Na(110) on Ti-ended Ti2SC(0001) (211 MAX structure) by ML-r2SCAN+rVV10 (remark: this method failed a lab check) → work of separation W_sep 1.47 J m-2
Sn(100)/Ti₂N(110) interface by ML-r2SCAN+rVV10 (remark: this method failed a lab check) → work of separation W_sep 2.71 J m-2